# Surrogate-model predictions for known or invented materials (not calculations)

an ML model of a dielectric-dependent hybrid+SOC run on Ba0.5Sr0.5TiO3/Ba0.5Ca0.5Zr0.25Hf0.75O3 on KTa0.75Nb0.25O3(001) (remark: this method failed a lab check) finished: valence-band edge of the first layer above that of the second layer = 0.76 eV
ML-r2SCAN run on Ba₂Nb₃Sb in No. 156 finished: B_0 = 36.7 GPa
ML-r2SCAN+rVV10 with HSE06 band edges run on Si(100) covered by BiOBr(001), fit 3 finished: valence-band edge of the film above that of the substrate = -2.66 eV
ML-r2SCAN+rVV10 run on LiIrBe₂ in No. 225, (111) face finished: γ_surf = 1.79 J/m²
ML-r2SCAN run on amorphous P74B17Ta9 (remark: a learned potential made the glass) finished: formation energy per atom (E_form) = -0.12 eV atom⁻¹
ML-r2SCAN run on ScAl₂N₃ in No. 73 finished: effective mass of holes = 0.91 m_e
ML-r2SCAN+rVV10 with HSE06 band edges run on ML antimonene in contact with Au(111) (remark: this method failed a lab check) finished: Φ_Bn = 0.76 eV
ML-PBEsol run on TaV₂Sn₂C₂ in No. 164 finished: predicted band gap E_g = 0.00 eV
ML-r2SCAN run on LaCu₄Al₂ in No. 136, La–Cu exchange defect, charge: 0 finished: antisite pair formation energy (nearby sites) = 3.18 eV
ML-r2SCAN+rVV10 run on CrCl₃(0001)/rhombohedral Ga₂O₃(0001) (remark: this method failed a lab check) finished: work of separation = 0.32 J/m²
ML-r2SCAN run on film of largely disordered IrW on a-ZrO₂ (remark: a learned potential made the glass; this method failed a lab check) finished: metal gate effective work function = 4.32 eV
ML-r2SCAN run on Hf₄MnRu₃ in No. 123 finished: Drude plasma frequency = 3.94 eV